1. Yb2Ni6Ge3Mo3W6 in Cm: ML-r²SCAN elastic shear modulus 99 GPa
2. magnesium telluride in F-43m, interstitial H atom: ML-r²SCAN+rVV10 with HSE06 band edges (remark: further charges may be stable) trap level E_t − E_v (0/+1) 1.51 eV
3. Sn2GeSe3(100) slab in P-1: ML-r²SCAN+rVV10 valence band maximum below the vacuum level 4.67 eV
4. SrZnTe2 in P3m1: ML-r²SCAN+rVV10 E_f -1.13 eV/atom
5. AlLa/amorphous ZrO2 gate stack: ML-r²SCAN (remark: a learned potential made the glass) work per unit area to separate the interface without relaxation 3.11 J/m2
6. Li16Mn8Ni11O11 in P1: ML-r²SCAN compression modulus 99 GPa
7. KBaFeCl6 in C2/c: ML-r²SCAN+U+rVV10 electron band mass 42 m_e
8. V-terminated SrVO3(001) (cubic perovskite type)/Be(0001) interface: ML-r²SCAN+rVV10 (remark: this method failed a lab check) work of separation 1.41 J/m2
9. NiAl2O5(101) slab in Pnnm, from the bulk band edges: ML-HSE valence band maximum below the vacuum level 8.28 eV
10. Rb7Ca7LaPoF22 in Pbcn: ML-r²SCAN electron band mass 1.22 m_e
11. As36Sb8Te56 glass: an ML model of a learned potential volumetric mass density 5.55 g/cm³
12. P63/mmc Ti2AlN(0001) on Pnma Sr3GeO(100): ML-r²SCAN+rVV10 (remark: this method failed a lab check) work of separation 1.17 J/m2
13. I-42m Zr3GeO8(001) on F-43m CdS(100): ML-r²SCAN+rVV10 with HSE06 band edges ΔE_v (Zr3GeO8 relative to CdS) -2.47 eV
14. V8N(210) [P4_2/mnm]/Ta3N5(110) [Cmcm]: ML-r²SCAN+rVV10 with HSE06 band edges (remark: this method failed a lab check) electron Schottky barrier 0.24 eV
15. CsNaLiAs in P21/m, temperature: 300: ML-r²SCAN+rVV10 isotopically pure average lattice thermal conductivity at room temperature (r2SCAN, BTE) 1.07 W m⁻¹ K⁻¹
16. K2TlPuO6 in Pm: ML-r²SCAN hole effective mass 3.11 m_e
17. Mn4CdSe5 in P3m1: ML-r²SCAN static ε_r 8.6
18. CsHg2VBr8(100) slab in P-1: ML-r²SCAN+rVV10 valence band maximum below the vacuum level 6.25 eV
19. Sb21Ge8Si8Te63 glass: ML-r²SCAN+D3 (remark: a learned potential made the glass) form. energy 0.02 eV/atom
20. 56.5ZnO-19.6GeO2-8.7Ga2O3-15.2WO3 glass (mol%): ML-r²SCAN+rVV10 (remark: a learned potential made the glass) volumetric mass density 5.54 g/cm³
21. stack with a mixed oxide of indium (75%) and europium (25%) between amorphous SiO2 and amorphous HfO2: ML-r²SCAN (remark: a learned potential made the glass; this method failed a lab check; the HfO2 is largely crystalline) shift in threshold voltage -0.225 V
22. Hg0.4375Cd0.1875Mg0.375Te/Hg0.125Cd0.875Te heterojunction, (001) orientation, at the in-plane lattice constant of CdTe: ML-HSE06 + SOC (remark: this method failed a lab check) ΔE_c (Hg0.125Cd0.875Te relative to Hg0.4375Cd0.1875Mg0.375Te) 0.05 eV
23. LaCu2–SiGe(001) interface: ML-r²SCAN interface energy per unit area -0.85 J/m2
24. Zn2BiSb3(011) slab in P2_12_12_1, from the bulk band edges: ML-r²SCAN+rVV10 valence band maximum below the vacuum level 4.50 eV